Estimates for ideal, clean interfaces

Crystal & Theory & Work of separation [J/m²] \\
\hline
hexagonal YB$_{2}$(11$\bar{2}$0)/tetragonal Ta$_{2}$B(101) interface & ML-predicted r²SCAN+rVV10 & 4.09 \\
P6/mmm LaCu2(0001) on P6/mmm BaAg5(0001) & ML-predicted r²SCAN+rVV10 & 2.08 \\